cubic Cu3TaSe4(110) on top of tetragonal IrO2(100), fit 3 was studied in ML-r²SCAN+rVV10 (remark: this method failed a lab check), where its ideal work of separation equals 1.3 J m-2.

Within ML-r²SCAN+rVV10, tetragonal CuInSe2(103) on top of orthorhombic Mg2PN3(100) (remark: this method failed a lab check) is found to have an ideal work of separation of 0.8 J m-2.

P63/mmc Mg(0001) on R-3m B6P(01-12) was studied in ML-r²SCAN+rVV10 (remark: this method failed a lab check), where its ideal work of separation equals 2.4 J m-2.

cubic Si(111) on top of cubic BAs(111)B was studied in ML-r²SCAN+rVV10 (remark: this method failed a lab check), where its ideal work of separation equals 2.4 J m-2.

Within ML-r²SCAN+rVV10, tetragonal SrTiN2(001) on top of cubic BaZrO3(100) (remark: this method failed a lab check) is found to have an ideal work of separation of 2.7 J m-2.

Within ML-r²SCAN+rVV10, orthorhombic NiGe(101) on top of cubic Cu(111) (remark: this method failed a lab check) is found to have an ideal work of separation of 3.0 J m-2.

Within ML-r²SCAN+rVV10, tetragonal AlInAs2(100) [zincblende (110)] on top of cubic LiF(100) (remark: this method failed a lab check) is found to have an ideal work of separation of 0.3 J m-2.

tetragonal ZnSnSb2(100) on top of cubic ScN(100) was studied in ML-r²SCAN+rVV10 (remark: this method failed a lab check), where its ideal work of separation equals 0.6 J m-2.

orthorhombic InGaN2(010) [wurtzite (10-10)] on top of orthorhombic InI(111) was studied in ML-r²SCAN+rVV10 (remark: this method failed a lab check), where its ideal work of separation equals 1.1 J m-2.

orthorhombic ZrGeTe4(010) on top of rhombohedral NaTmS2(10-14) was studied in ML-r²SCAN+rVV10 (remark: this method failed a lab check), where its ideal work of separation equals 0.3 J m-2.

Within ML-r²SCAN+rVV10, cubic HoHg(110) on top of cubic Si(111), fit 2 (remark: this method failed a lab check) is found to have an ideal work of separation of 2.6 J m-2.

Within ML-r²SCAN+rVV10, hexagonal AlTi4N3(0001) on top of cubic Sr3BiN(110) (remark: this method failed a lab check) is found to have an ideal work of separation of 1.0 J m-2.